Surrogate-model predictions for real and hypothetical materials

Formula	Symmetry	Case	Method	Remark	Result
Gd5Nb3O15	Pnc2	-	ML-HSE06+D3	-	predicted E_g^dir 4.47 eV
Sr5Mn2NbCr2S4N9	Cm	-	ML-r2SCAN	-	separation of the two highest valence bands in the VBM spin channel 0.113 eV
Ca2La3Zn2Ag6Pd	P4mm	-	ML-r2SCAN	-	Poisson's ratio ν 0.375
B4Re4O13	F-43m	V_O× center	ML-r2SCAN+rVV10	-	total magnetic moment change ΔM upon vacancy formation 0.007 μ_B
Au3Sb2P	I4/mmm	-	ML-r2SCAN+rVV10	-	elastic constant C11 151 GPa
C11H11N9O3	P-1	-	ML-r2SCAN with spin–orbit coupling	-	r2SCAN band gap with spin-orbit coupling 2.72 eV
ordered Sr0.5Ba0.5Al2O4	F-43m	-	ML-HSE06	-	refractive index 1.639
BaAg2GeSe4	I222	Cr_Ge center, in the growth that favours it most	ML-r2SCAN+rVV10 with HSE06 band edges	further charges may be stable	formation energy at the VBM for charge state 0 0.73 eV
Cs2UTl3Sn2Te7Se4	P-1	-	ML-r2SCAN+rVV10	-	electron DOS effective mass 4.2 m0
Os2MnSi	Fm-3m	-	ML-r2SCAN	-	energy gain of the FM state over the most stable alternative spin configuration -47 meV per magnetic atom
La4Al4InGa7S21O3	C2/c	-	ML-r2SCAN+rVV10	-	highest zone-centre LO frequency 652 1/cm
ZrPt5Al2	Fmmm	-	ML-r2SCAN	-	electrical resistivity times electron MFP 24.3 ×10⁻¹⁶ Ω m²
ZnGeSb2	I-42d	-	ML-r2SCAN	-	largest phonon DOS gap 14 1/cm
GeNb3(PO4)6	R3	-	ML-r2SCAN	-	m_n* parallel to the (001) plane 5.1 m0
12H-Na2Ba6Ru2V2O17	-	-	ML-r2SCAN	-	predicted volume deformation potential of the band gap a_V 0.84 eV
LaPd	Pbcm	-	ML-r2SCAN	-	reflectance (λ = 450 nm) 44.0 %